Values estimated by a neural network for real and hypothetical materials:

When KNa2P3O9 (P-1, No. 2) (300 K) is calculated with ML-r²SCAN, the tunnelling contribution as a percentage of thermal conductivity is 35.3.
When K2TaO3F (I4mm, No. 107) (300 K) is calculated with ML-r²SCAN, the tunnelling contribution as a percentage of thermal conductivity is 7.2.
When Re4Ge2Cl6O27 (P2_1/c, No. 14) (300 K) is calculated with ML-r2SCAN+rVV10, the tunnelling contribution as a percentage of thermal conductivity is 34.3.
When CoGa2S4 (I-42m, No. 121) (300 K) is calculated with ML-r²SCAN, the tunnelling contribution as a percentage of thermal conductivity is 0.5.